Estimates, from a fitted model

Columns: ML-estimated energy gap [electron volts]; ML-estimated thermal conductivity [W m⁻¹ K⁻¹]; ML-estimated static dielectric constant
tetragonal BiOBr0.94I0.06 (P4/nmm, no. 129): 2.4 0.91 44.4
Na2Si2Hg3Se8: 2.3 0.489 13.8
Sn2ZnO3: 2.1 2.62 13.5
Si0.8P0.2: 1.0 23.1 12.2
ErSeCl: 3.1 3.17 10.6
CuAl0.13Ga0.87Te2: 1.4 4.41 11.7
LaFeGe2O7: 2.7 3.25 13.5
La4Fe(AsS5)2: 1.3 1.15 17.3
Be3Al2Si6S18: 4.3 2.66 6.9
Ca2Sc2Cu5O10: 1.5 3.45 15.1
CsSn0.12Ge0.88Br3: 2.4 0.422 15.8
Li2O6SeW: 4.4 1.58 10.2
Co2Hg2MoI6O22: 2.7 1.02 12.4
Fe0.6In1.4O3: 2.5 8.9 13.5
MnZnS2: 3.4 5.01 8.7
cubic Co2.74Ni0.26O4 (Fd-3m, no. 227): 1.4 8.0 11.0
Ba0.29Ca0.71O3Ru: 0.29 2.28 25.6
Rb0.8K0.2LiSO4: 7.6 1.17 5.9
Rb3Ho2SbSe11: 1.7 0.58 11.2
Rb2LiInBr6: 3.6 0.52 8.5
Cu(Bi19O29)2: 2.6 1.25 34.6
Rb3Cr2P3S12: 1.6 1.10 8.0
C2S2.7O0.3N2: 3.0 2.60 4.50
orthorhombic HCLu (Pnma, no. 62): 1.5 8.3 16.9
Sr4Ga3Si3B2H11: 2.0 1.92 11.0
PbSb0.6Bi0.4O2Br: 2.5 0.67 33.0
HfS0.12Se1.88: 1.2 4.10 31.8
BaY2Ti5O14: 3.3 1.61 52
Ba2SmAlSe5: 2.5 0.70 14.6
SrSb: 0.45 1.82 13.3
CsInMo2S4Se2: 1.6 1.46 10.3
Ca2Sn0.09Pd2.91O8: 1.4 6.4 10.4